# A fitted model's guesses for possibly hypothetical materials (not simulated directly)

1. Hf2RhIrAs2 (Pm), N on As's site: ML-r2SCAN with HSE06 band edges (remark: further charges may be stable) (+1/0) charge transition level above the VBM 0.1 eV
2. Rb2S2 (P-62m), S vacancy, in the growth that favours it most: ML-r2SCAN+rVV10 with HSE06 band edges (remark: further charges may be stable) ΔH_f (E_F = E_VBM + E_g/2) 0.3 eV
3. crystalline TaAlN2 gate electrode on ZrO2: ML-DFT (r2SCAN) (remark: a learned potential made the glass; this method failed a lab check) effective work function 3.9 eV
4. Hf2Zr4In6C2N (R3m): ML-hybrid DFT (HSE06) estimated E_g 0.0 eV
5. ZrTiTe6 (Pm): ML-r2SCAN+rVV10, from the Fermi surface mean plasma frequency 2.4 eV
6. cubic Co (Fm-3m), cobalt vacancy migration, path: the easiest: ML-r2SCAN on a learned potential's paths migration energy 1.1 eV
7. RbMgNiF6 (Imma): ML-DFT (r2SCAN) conduction-band effective mass 6 m0
8. a-Ge36Si14Te11Se39: ML-r2SCAN+D3 (remark: a learned potential made the glass) ΔE_form -0.1 eV per atom